Output of a DFT surrogate (not simulated directly)

compound	space group	method	predicted E_g [eV]
Mn₄Rh₃O₁₄ (manganese rhodium oxide)	P4₂/mnm	ML-HSE06	0.00
CaMnTe₂ (calcium manganese telluride)	P4̄m2	ML-GW (G₀W₀@r²SCAN)	3.49